Machine-learning estimates for real and hypothetical materials (not first-principles results):

Task: estimate the ML-DFT (r2SCAN) result for Ni6ZnNbS4 [R-3m] (remark: probably metallic, and in good metals electrons carry most of the heat).
Answer: theoretical minimum κL 1.04 W/m·K

Q: What does ML-r2SCAN+rVV10 give for IrPdO4 [P2/m] (remark: probably metallic, and in good metals electrons carry most of the heat)?
A: The theoretical minimum κL is 1.36 W/m·K.

Q: What does ML-DFT (r2SCAN) give for SnIn3Zn2Sc3Zr5 [P4/mmm] (remark: probably metallic, and in good metals electrons carry most of the heat)?
A: The theoretical minimum κL is 0.751 W/m·K.

Q: What does ML-DFT (r2SCAN) give for GaRhAs [Ima2] (remark: probably metallic, and in good metals electrons carry most of the heat)?
A: The theoretical minimum κL is 0.85 W/m·K.